Task: estimate the ML-r2SCAN result for ordered Na0.5Li0.5F3 (space group R-3).
Answer: vibrational free energy (600 K) -106 meV/atom

Q: What does ML-r2SCAN give for Pb2PdF6 (space group Cmce)?
A: The vibrational free energy (600 K) is -149 meV/atom.

Task: estimate the ML-r2SCAN+U result for Sr4ScFeBr2O6 (space group P1).
Answer: vibrational free energy (600 K) -110 meV/atom

Q: What does ML-r2SCAN give for BaLi2SiS4 (space group I222)?
A: The vibrational free energy (600 K) is -107 meV/atom.

Q: What does ML-r2SCAN+U give for FeMoO4Cl (space group P4/nmm)?
A: The vibrational free energy (600 K) is -72 meV/atom.

Q: What does ML-r2SCAN give for ordered Zn0.5Mg0.5Se (space group I-42d)?
A: The vibrational free energy (600 K) is -159 meV/atom.

Q: What does ML-r2SCAN give for AuV2Te4 (space group Imm2)?
A: The vibrational free energy (600 K) is -201 meV/atom.

Q: What does ML-r2SCAN+U give for AlCrO3 (space group R-3)?
A: The vibrational free energy (600 K) is 14 meV/atom.